These calculated values have been blurred a little, so none is exact

A complex of Hf on the Al sublattice and substitutional N on the O site at nearest-neighbour separation in θ-Al2O3 was studied in approximate HSE06, where its binding energy (attraction positive) for Hf_Al(-1) + N_O(-1) → Hf_Al–N_O(-2) equals 0.4 eV. A Si_Hf substitution next to Ti at a Hf site in HfO2 (space group Pca21) was studied in approximate HSE06, where its energy of the 0/-1 transition above the valence band top equals 3.7 eV.